{"compound": "V5Co4Pt", "space_group": "P4/mmm", "method": "ML-r2SCAN", "interband contribution to ε_2 at 3 eV": 26.2}
{"compound": "BaGa2C2", "space_group": "P4/mbm", "method": "ML-r2SCAN", "interband contribution to ε_2 at 3 eV": 8.1}